Predictions of a model fitted to DFT for known or invented materials

CuSe2–N-terminated diamond (110) interface
functional: ML-r2SCAN with HSE06 band edges
remark: this method failed a lab check
ΦBn: 2.32 eV

Ti5Ge3–GaSb (110) interface
functional: ML-r2SCAN with HSE06 band edges
remark: this method failed a lab check
ΦBn: 0.30 eV

Nb3Au–GaSb (100) interface
functional: ML-r2SCAN with HSE06 band edges
remark: this method failed a lab check
ΦBn: 0.41 eV

YTe on AlGaN2(0001)
functional: ML-r2SCAN with HSE06 band edges
remark: this method failed a lab check
ΦBn: 0.86 eV

Mg2Cu–β-Ga2O3 (100) interface
functional: ML-r2SCAN with HSE06 band edges
remark: this method failed a lab check
ΦBn: 0.06 eV

Nb2AlC–H-terminated diamond (110) interface
functional: ML-r2SCAN with HSE06 band edges
remark: this method failed a lab check
ΦBn: 4.91 eV

BePd–AlGaN2 (0001) interface
functional: ML-r2SCAN with HSE06 band edges
remark: this method failed a lab check
ΦBn: 1.66 eV

Sc3CoC4 on Si(111)
functional: ML-r2SCAN with HSE06 band edges
remark: this method failed a lab check
ΦBn: 0.37 eV

La on AlGaAs2(110)
functional: ML-r2SCAN with HSE06 band edges
remark: this method failed a lab check
ΦBn: 0.73 eV

RuGa on CdSe(10-10)
functional: ML-r2SCAN with HSE06 band edges
remark: this method failed a lab check
ΦBn: -0.02 eV

NbS–6H-SiC (000-1) interface
functional: ML-r2SCAN with HSE06 band edges
remark: this method failed a lab check
ΦBn: 1.22 eV

LaS–ZnO (10-10) interface
functional: ML-r2SCAN with HSE06 band edges
remark: this method failed a lab check
ΦBn: -0.16 eV

Ni2In3–Ge (110) interface
functional: ML-r2SCAN with HSE06 band edges
remark: this method failed a lab check
ΦBn: 0.61 eV

VPd2–BeTe (001) interface
functional: ML-r2SCAN with HSE06 band edges
remark: this method failed a lab check
ΦBn: 2.03 eV

ScB2–CdZnTe2 (001) interface
functional: ML-r2SCAN with HSE06 band edges
remark: this method failed a lab check
ΦBn: 0.62 eV

YGa2 on AlGaN2(10-10)
functional: ML-r2SCAN with HSE06 band edges
remark: this method failed a lab check
ΦBn: 1.74 eV

LaCu2–Ga2AsSb (110) interface
functional: ML-r2SCAN with HSE06 band edges
remark: this method failed a lab check
ΦBn: 0.05 eV

Ti3Ga on ZnO(0001)
functional: ML-r2SCAN with HSE06 band edges
remark: this method failed a lab check
ΦBn: -0.52 eV

MgEr–AlN (0001) interface
functional: ML-r2SCAN with HSE06 band edges
remark: this method failed a lab check; 4f levels left out
ΦBn: 2.55 eV

Sc2Sb–Ge (110) interface
functional: ML-r2SCAN with HSE06 band edges
remark: this method failed a lab check
ΦBn: 0.47 eV

Pd2B on CdZnTe2(001)
functional: ML-r2SCAN with HSE06 band edges
remark: this method failed a lab check
ΦBn: 0.73 eV

Sc3In–AlN (0001) interface
functional: ML-r2SCAN with HSE06 band edges
remark: this method failed a lab check
ΦBn: 2.78 eV

HfSn–InAlP2 (110) interface
functional: ML-r2SCAN with HSE06 band edges
remark: this method failed a lab check
ΦBn: 0.94 eV

V5Si3–GaN (0001) interface
functional: ML-r2SCAN with HSE06 band edges
remark: this method failed a lab check
ΦBn: 0.76 eV

Y5Ge3–Si (100) interface
functional: ML-r2SCAN with HSE06 band edges
remark: this method failed a lab check
ΦBn: 0.13 eV

VB2–BAs (110) interface
functional: ML-r2SCAN with HSE06 band edges
remark: this method failed a lab check
ΦBn: 1.36 eV

OsO2 on SiGe(001)
functional: ML-r2SCAN with HSE06 band edges
remark: this method failed a lab check
ΦBn: 0.67 eV

Nb4N5–6H-SiC (000-1) interface
functional: ML-r2SCAN with HSE06 band edges
remark: this method failed a lab check
ΦBn: 1.44 eV

YCu2 on Ge(111)
functional: ML-r2SCAN with HSE06 band edges
remark: this method failed a lab check
ΦBn: 0.35 eV

VGe2–Si (100) interface, with interfacial Er
functional: ML-r2SCAN with HSE06 band edges
remark: this method failed a lab check; 4f levels left out
ΦBn: 0.35 eV

VSi2–InAlAs2 (001) interface
functional: ML-r2SCAN with HSE06 band edges
remark: this method failed a lab check
ΦBn: 0.54 eV

La4Rh3–4H-SiC (000-1) interface
functional: ML-r2SCAN with HSE06 band edges
remark: this method failed a lab check
ΦBn: 1.87 eV